ML estimates for materials that may not exist

With ML-HSE06 hybrid DFT, we obtain for Si on Ga's site in GaAlS2 in I-42d (remark: further charges may be stable) a (1+/0) donor level above the valence band of 2.19 eV.

Calculations on Ir2Ga9(101) surface in I4/m with ML-r2SCAN meta-GGA yield a work function φ of 4.32 eV.

With ML-r2SCAN meta-GGA, we obtain for a neutral Ho monovacancy in Ho2Co3Si5 in Ibam (at the Ho-rich extreme) an energy of formation of 4.45 eV.

With ML-r2SCAN meta-GGA, we obtain for Gd2Cu5As2O14 in P4/mmm an incompressibility of 158 GPa.